compound, symmetry, theory, remark, result
Be2Na2B4O9, C2, ML-r2SCAN, -, shear modulus 40.8 GPa
P63/mmc Ru(0001) on R-3m KErS2(0001), -, ML-r²SCAN+rVV10 with HSE06 band edges, this method failed a lab check; 4f levels left out, electron barrier 3.00 eV